Estimated by a model fitted to DFT

ML-predicted r²SCAN+rVV10 run on I4/mmm Pt2Si(101) on Pnma BaCO3(100) (remark: this method failed a lab check: work of separation) finished: interfacial work of separation = 0.61 J/m2
ML-predicted r²SCAN+rVV10 run on P6222 NbGe2 (0001) on top of F-43m BAs (110) (remark: this method failed a lab check: work of separation) finished: interfacial work of separation = 1.89 J/m2
ML-predicted r²SCAN+rVV10 run on I-4 ZnGa2Se4 (001) on top of Cmcm AgCuS (010) finished: interfacial work of separation = 0.95 J/m2
ML-predicted r²SCAN+rVV10 run on P6/mmm YCu5 (10-10) on top of R-3m LiPb (10-11) finished: interfacial work of separation = 1.79 J/m2
ML-predicted r²SCAN+rVV10 run on Mo-terminated Mo3Si (001) with a Ni (001) overlayer (remark: this method has passed no lab check, and failed one on pairs that react) finished: interfacial work of separation = 4.14 J/m2
ML-predicted r²SCAN+rVV10 run on Pm-3m SrTiO3 (100) on top of F-43m BeTe (100) finished: interfacial work of separation = 1.85 J/m2
ML-predicted r²SCAN+rVV10 run on NiGe (111) with a Fe (110) overlayer (remark: this method has passed no lab check, and failed one on pairs that react) finished: interfacial work of separation = 3.42 J/m2
ML-predicted r²SCAN+rVV10 run on B-terminated ReB2 (0001) with an Al3Sc (111) overlayer (remark: this method has passed no lab check, and failed one on pairs that react) finished: interfacial work of separation = 2.51 J/m2